A fitted model's guesses for possibly hypothetical materials (not calculations)

| formula | space group | case | theory | remark | result |
|---|---|---|---|---|---|
| Im-3m W(111) on P63/mmc Mo2GaC(0001), fit 2 | - | - | ML-r2SCAN+rVV10 | - | Φ(W) − Φ(Mo2GaC) -0.36 eV |
| LaZrGa11NiRu | P2, #3 | - | ML-r²SCAN | - | lowest plasmon excitation energy 14.6 eV |
| Sr2ZrO4 | Pbca, #61 | - | ML-r²SCAN | - | conduction-band effective mass along c 1.13 m_0 |
| Mg8Ga2Pd5Au5 | Pbam, #55 | - | ML-r²SCAN | - | cohesion energy 3.46 eV/atom |
| Li3NpBeSnAu2S8 | Pm, #6 | - | ML-r²SCAN | - | total magnetic moment per atom 0.001 μ_B/atom |
| Na5LaW4O16 | I41/a | - | ML-r²SCAN | - | me* in the ab plane 6.0 m_0 |
| Ti3As2S | Immm, #71 | - | ML-r²SCAN | - | vibrational contribution to the free energy at 50 K 38.5 meV per atom |
| Gd2SnI2 | P-3m1, #164 | - | ML-r2SCAN+rVV10 shifted to the HSE06 gap | - | Δn(589 nm) 0.69 |
| CaRh7As2 | P-6m2, #187 | - | ML-r²SCAN | - | bulk modulus under hydrostatic loading 189 GPa |
| Pb15CuS48 | Cm, #8 | neutral Cu vacancy, Cu-rich conditions | ML-r2SCAN+rVV10 | - | net moment change 0.04 μB |
| K2LiInH6 | Cc | - | ML-r²SCAN | - | valence band DOS mass 2.39 m_0 |
| Sr2Pt3Sn | Cm, #8 | - | ML-r²SCAN | - | reflectivity (650 nm) 50.7 % |
| Ba7Mg2Au2 | Cmmm, #65 | - | ML-r²SCAN | - | real part of the dielectric function at 633 nm -6.0 |
| BaRaGa2Ag2S6 | I-4 | S on Ga's site | ML-HSE | further charges may be stable | (+/0) CTL below the CBM 1.98 eV |
| Mg8Se7S | F-43m | - | ML-r2SCAN+rVV10 | - | total magnetic moment per atom 0.000 μ_B/atom |
| H21C18N5O7 | P21, #4 | - | ML-r2SCAN+rVV10 | - | energy spacing of the two uppermost valence bands 0.001 eV |